{"compound": "CuPd3Ca2Ge4", "space_group": "P-4m2, no. 115", "method": "ML-r²SCAN", "reflectance (633 nm) [%]": 72.5}
{"compound": "Al2ZnPd5", "space_group": "Pbam", "method": "ML-r²SCAN", "reflectance (633 nm) [%]": 65.6}
{"compound": "Ni12W3Ge", "space_group": "P4/mmm, no. 123", "method": "ML-r²SCAN", "reflectance (633 nm) [%]": 62.7}
{"compound": "Y2ScZn3", "space_group": "Cmmm", "method": "ML-r²SCAN", "reflectance (633 nm) [%]": 50.5}
{"compound": "ZnAu5Sr", "space_group": "I-4m2, no. 119", "method": "ML-r²SCAN", "reflectance (633 nm) [%]": 67.1}
{"compound": "ordered Ba0.5Ca0.5Rh2", "space_group": "Immm, no. 71", "method": "ML-r²SCAN", "reflectance (633 nm) [%]": 62.2}
{"compound": "NiCu3Rh", "space_group": "P21/m, no. 11", "method": "ML-r²SCAN", "reflectance (633 nm) [%]": 68.5}
{"compound": "GaCo3Hf2", "space_group": "P63/mmc, no. 194", "method": "ML-r²SCAN", "reflectance (633 nm) [%]": 59.5}
{"compound": "Al16Pd3Y4", "space_group": "P4/mmm, no. 123", "method": "ML-r²SCAN", "reflectance (633 nm) [%]": 57.5}
{"compound": "Zr3NbSi2Pd13", "space_group": "I41md, no. 109", "method": "ML-r²SCAN", "reflectance (633 nm) [%]": 53.8}
{"compound": "Ni9Mo2Nb", "space_group": "I4/mmm, no. 139", "method": "ML-r²SCAN", "reflectance (633 nm) [%]": 62.7}
{"compound": "Rh6TiMg", "space_group": "P4/mmm, no. 123", "method": "ML-r²SCAN", "reflectance (633 nm) [%]": 71.3}
{"compound": "Sn30Re2Sc6YSb2Te35", "space_group": "C2/m, no. 12", "method": "ML-r2SCAN+rVV10", "reflectance (633 nm) [%]": 54.9}
{"compound": "YSc3Cu8Sn4", "space_group": "P63/mmc", "method": "ML-r²SCAN", "reflectance (633 nm) [%]": 53.5}
{"compound": "Ru2AgInHo4", "space_group": "Cccm, no. 66", "method": "ML-r²SCAN", "reflectance (633 nm) [%]": 46.8}
{"compound": "Sn4PdZn3Ba2", "space_group": "P-4m2, no. 115", "method": "ML-r²SCAN", "reflectance (633 nm) [%]": 51.6}